{"formula": "non-crystalline Ge0.71Sn0.2W0.09O2.09", "xc": "ML-r²SCAN+rVV10", "remark": "a learned potential made the glass", "E [GPa]": 51.7}
{"formula": "amorphous Si55Al45 oxynitride with 5% N", "xc": "ML-r²SCAN+rVV10", "remark": "a learned potential made the glass", "E [GPa]": 98}
{"formula": "non-crystalline Te0.49Bi0.39Ga0.12O1.745", "xc": "ML-r²SCAN+rVV10", "remark": "a learned potential made the glass", "E [GPa]": 44.0}
{"formula": "non-crystalline aluminum silicon hafnium oxynitride (Si/(Al+Si+Hf) = 0.25, Hf/(Al+Si+Hf) = 0.14, N/(N+O) = 0.5)", "xc": "ML-r²SCAN+rVV10", "remark": "a learned potential made the glass", "E [GPa]": 182}